Surrogate-model predictions

When K on Ga's site next to Li on Ga's site in zinc-blende GaAs is calculated with surrogate HSE06, the binding energy, neutral complex from neutral partners is 1.13 eV. When Mn(i)^+2 in Sc2O3 [Ia-3] (bixbyite) is calculated with ML-HSE06, the migration barrier is 1.14 eV. We ran ML-estimated HSE06 on the Mg-on-Si substitution immediately neighbouring the Ag-on-Si substitution in beta-Si3N4 (remark: shallow levels aren't counted) and found that its thermodynamic charge transition level (-3/-4) from the valence band is 3.03 eV. When a nearest-neighbor pair of a Te_O substitution and Sn in place of one Ti atom in anatase TiO2 is calculated with estimated HSE06 (remark: shallow levels aren't counted), the (+8/+6) level measured from the valence band maximum is 0.95 eV. When As in place of one La atom next to a Fe_i interstitial in hexagonal La2O3 is calculated with ML-HSE06 (remark: shallow levels aren't counted), the -2/-4 charge-state transition energy above the VBM is 4.5 eV. We ran surrogate HSE06 on the 0 state of C-site Ru with an adjacent C vacancy in 3C-SiC and found that its migration enthalpy is 5.14 eV. When the Ca_Hf substitutional defect immediately neighbouring the Mg_Zr substitutional defect in HfZrO4 [Pc] (an ordered alloy) is calculated with estimated HSE06, the binding energy, neutral complex from neutral partners is 1.3 eV. We ran surrogate HSE06 on Ca on Ga's site next to interstitial Mn in wurtzite GaN and found that its binding energy (positive if they attract) (Ca_Ga(-1) + Mn_i(+2) → Ca_Ga–Mn_i(+1)) is 1.49 eV. We ran ML-predicted HSE06 on O on N's site next to Sr on Al's site in wurtzite AlN (remark: shallow levels aren't counted) and found that its location of ε(+1/0) above the valence band edge is 0.68 eV. We ran ML-estimated HSE06 on Ca in place of one Al atom next to N at an O site in rhombohedral LaAlO3 (remark: shallow levels aren't counted) and found that its ε(+2/0) above the valence band maximum is 1.55 eV. We ran estimated HSE06 on a complex of an extra, interstitial chromium atom and a hydrogen interstitial in diamond cubic Si [Fd-3m] and found that its binding energy of the +1 complex is 1.21 eV. When vacancy-assisted Sr on Ge sites (with V_Ge) in charge state -4 in germanium is calculated with ML-HSE06, the migration barrier is 2.31 eV. When Sn on the Al site paired with a Cu interstitial in alpha-Al2O3 is calculated with ML-estimated HSE06 (remark: shallow levels aren't counted), the position of the +4/+3 level above the VBM is 0.29 eV. When interstitial W with charge +1 in Ga2O3 (β-phase) is calculated with ML-HSE06, the rate-limiting migration barrier is 0.99 eV. When Lu occupying one Sr site as a nearest neighbour of Nb at a site normally held by Sr in tetragonal SrTiO3 is calculated with estimated HSE06, the binding energy, neutral complex from neutral partners is -0.08 eV. When a nearest-neighbor pair of interstitial F and Si substituting for Ga in zinc-blende GaSb [F-43m] is calculated with ML-estimated HSE06, the binding energy when E_F lies at mid-gap is 0.41 eV. We ran estimated HSE06 on the Mg_Ce-Sn_Ce pair in ceria (CeO2) (remark: shallow levels aren't counted) and found that its transition level above valence band (+1/0) is 0.78 eV. We ran ML-predicted HSE06 on a complex of substitutional Na on the In sublattice and a Zn atom occupying a Ga site in InGaZnO4 [P2/m] (an ordered alloy) and found that its binding energy (positive if they attract) (Na_In(0) + Zn_Ga(0) → Na_In–Zn_Ga(0)) is 0.34 eV. We ran ML-HSE06 on the Li_Ge-Co_i complex in rutile GeO2 [P42/mnm] and found that its neutral complex dissociation energy is 7.32 eV. When the C_B-Se_As complex in cubic BAs [F-43m] is calculated with ML-predicted HSE06 (remark: shallow levels aren't counted), the +1/0 charge-state transition energy above the VBM is 0.63 eV. When Al migration by the vacancy mechanism in C [Fd-3m] (diamond-cubic, on C's site, paired with a vacancy of C, charge -1) is calculated with ML-predicted HSE06, the migration barrier is 8.24 eV. We ran ML-estimated HSE06 on I on the O site paired with interstitial Be in hafnon, HfSiO4 (remark: shallow levels aren't counted) and found that its transition level above valence band (+1/-1) is 5.69 eV. When a single Co interstitial with the P_S substitutional defect as its nearest neighbour in bulk 2H-MoS2 is calculated with estimated HSE06, the binding energy (positive if they attract) (P_S(-1) + Co_i(+1) → P_S–Co_i(0)) is 0.64 eV. When W on interstitial sites [+3] in ZrO2 (monoclinic) is calculated with ML-HSE06, the rate-limiting migration barrier is 2.71 eV.